Approximate values: calculated results with some random noise added.

The entry for the F-vacancy pair (F_O–V_Al) in rhombohedral LaAlO3 (R-3c) (remark: the host may rearrange around F_O–v_Al(+1)) records the approximate r²SCAN E_b (F_O^{+1} + V_Al^{0} → (F_O–V_Al)^{+1}, positive = bound) as about 0.90 eV.
Approximate HSE predicts the E_b (Ge_Al^{-1} + Zr_Al^{-1} → (Ge_Al–Zr_Al)^{-2}, positive = bound) for Ge on Al's site next to Zr on Al's site in α-Al2O3 (R-3c) to be about 1.4 eV.
For interstitial H next to interstitial H in diamond cubic Si (Fd-3m), the approximate HSE E_b (Fermi energy at the valence band edge, positive = bound) is 0.62 eV.
Checked the approximate r²SCAN E_b (Mn_Ga^{-1} + Sc_Ga^{0} → (Mn_Ga–Sc_Ga)^{-1}, positive = bound) for the Mn-Sc pair (Mn_Ga–Sc_Ga) in wurtzite GaN and got 0.13 eV.
Note on the F-F pair (F_i–F_i) in zinc-blende Si0.5Ge0.5 (ordered alloy) (remark: F_i–F_i(0) can rearrange into a lower defect; F_i(+1) can rearrange into a lower defect; F_i can rearrange into a lower defect): E_b (Fermi energy at the valence band edge, positive = bound) with approximate HSE is about 0.4 eV.
In approximate HSE, the E_b (Fermi energy at mid-gap, positive = bound) associated with the Li-vacancy pair (Li_Be–V_Be) in bromellite (BeO) (remark: Li_Be–v_Be can rearrange into a lower defect) is -1.43 eV.
For the E_b (Fermi energy at the valence band edge, positive = bound) of the Li-vacancy pair (Li_Be–V_O) in bromellite (BeO), approximate HSE yields about 0.74 eV.
The approximate HSE prediction for the E_b (Fermi level at the host's own trapped hole's level, positive = bound) of the Al-Y pair (Al_Hf–Y_Hf) in monoclinic HfO2 (remark: the host may rearrange around Al_Hf–Y_Hf(0); the host may rearrange around Al_Hf(+1); the host may rearrange around Y_Hf(+1)) is 0.91 eV.
In approximate HSE, the E_b (Fermi level at the host's own trapped hole's level, positive = bound) associated with Y on Hf's site next to interstitial H in monoclinic HfO2 (P21/c) (remark: the host may rearrange around Y_Hf(+1)) is about 0.1 eV.
Entry for the C-Si pair (C_Ga–Si_Ga) in wurtzite GaN: approximate HSE E_b (C_Ga^{+1} + Si_Ga^{+1} + e⁻ → (C_Ga–Si_Ga)^{+1}, positive = bound) = about 0.45 eV.
Within the approximate HSE approximation, the E_b (Ga_As^{-2} + Te_As^{+1} → (Ga_As–Te_As)^{-1}, positive = bound) for Ga on As's site next to Te on As's site in zinc-blende GaAs (F-43m) takes the value 0.38 eV.
